Formula, Symmetry, Theory, R2SCAN gap with the coupling [eV]
Na2AgAsS4, I-4, ML-r²SCAN+SOC, 1.64
Al3H9NO14P3Sb3, "Cc, no. 9", ML-r²SCAN+SOC, 2.81
Zr2Pt2CoSb, I-42d, ML-r²SCAN+SOC, 0.98
GaI4Na, "Pnma, no. 62", ML-r²SCAN+SOC, 2.71
Cs3IBr2, P-3m1, ML-r²SCAN+SOC, 4.24
NbH13C5N8O7, "Fm-3m, no. 225", ML-r²SCAN+SOC, 3.80
La2LuO6Sb, "R-3, no. 148", ML-r²SCAN+SOC, 2.71
C6H6N2Se, "P21/c, no. 14", ML-r²SCAN+SOC, 2.85